Estimates, from a fitted model

# ML-estimated average atomic volume [Å³/atom]; ML-estimated Debye temperature [kelvin]
WSI is 24.5, 208
Ba6Ni25Se27 is 19.52, 236
DyIn5Co is 21.9, 254
C2Se3I is 26.4, 142
H4NO6ClF2 (space group P-1) is 11.01, 252
cesium tetrabromogallate (space group Pnma, orthorhombic) is 37.6, 114
NdSc3B4S12 is 19.32, 339
BaLa4CdS8 is 24.8, 264
silver hexafluorogermanate is 13.98, 203
Cr8Ho6O49 is 15.77, 267
NaGe2Pt is 18.88, 249
Er2Li18In17 is 19.74, 251
Zr2Ga6Si4Pt is 17.15, 367
Tl3ZnCl5 is 29.1, 133
Cs3SmW3O12 is 18.41, 233
Li3ReC4N4O2 is 14.91, 274
BiSeBrCl is 28.5, 142
Na3CaC2BrO6 is 14.31, 366
As4Cu3Mg3O28Ti6 is 11.88, 496
LaInAu2 is 22.7, 160
MnRuF6 is 13.66, 272
Ta4P3 is 16.11, 362
BaLa2Nb2O9 is 14.50, 387
Sr4FeN3O is 18.66, 318